Estimates for ideal, clean interfaces

Task: estimate the ML-predicted r2SCAN+rVV10 result for I4/mmm Pt2Si(112) on P63mc CdSe(11-20) (remark: this method failed a lab check: work of separation).
Answer: work of separation W_sep 1.04 J/m2

Task: estimate the ML-predicted r2SCAN+rVV10 result for NaCl-type HgPo (100) on top of hexagonal WC (101̄0).
Answer: work of separation W_sep 1.41 J/m2